Estimates, from a fitted model

Columns: ML-estimated forbidden gap [eV]; ML-estimated Debye temperature θ_D [K]; ML-estimated Young modulus [GPa]
FeRb₂HF₆ = 3.90 270 39
DySBr = 3.58 190 41
Mg₀.₇Zn₀.₃Fe₂O₄ = 1.96 590 180
EuCdSnS4 = 2.22 220 50
CeNaTe₂ (R3̄m) = 1.83 170 39
Cd₀.₁Pb₀.₉Se = 0.32 170 64
Sr₄V₂Se₆S₂₁ = 1.59 220 33
Cs₁₉Y₄Au₇H₁₉C₄Se₁₉ = 2.15 130 23
Ag₅YBa₂Se₆ = 1.55 190 55
RbGd2Ag3O5 = 3.03 240 71
Fe₆HfO₁₇W₂ = 1.99 480 200
Rb2Sr3(V2O7)2 = 3.06 310 55
Ru₀.₉₅Os₀.₀₅Se₂ = 0.86 400 240
Ag₅P₀.₈Ta₀.₂S₄Cl₂ = 2.54 150 24
SrZn₀.₃Cd₀.₇SnS₄ = 2.71 240 49
ZnKN = 1.34 360 90
Ni₀.₀₆K₂.₉₄AlP₂ = 1.37 250 28
Pr₀.₀₈CrFeBi₁.₉₂O₆ = 2.03 340 140
GaFeCu₂O₅ = 1.89 450 150
CuIn₀.₉₇Zn₀.₀₃Te₂ (I4̄2d) = 0.99 200 52
Mg₂BaN₂ = 2.32 450 140
BaCuSe2 = 1.07 210 54
AgCO = 2.61 230 46
MoLa₃O₆Br₃ = 3.12 280 90
Cd₂Ge₀.₉₇Hf₀.₀₃O₄ = 3.24 320 90
Cu₂ZnSnO₁.₁Se₂.₉ = 1.08 250 68
Zn₀.₉₇Cd₀.₀₃Se = 2.61 270 74
Sr₀.₇₅Ca₀.₂₅MnTeO₆ = 2.16 420 130
NaSbTe1.9O0.1 = 0.63 160 29
CH₆NSiI₃ = 2.77 160 13
RbLaTe0.1S1.9 = 3.50 240 56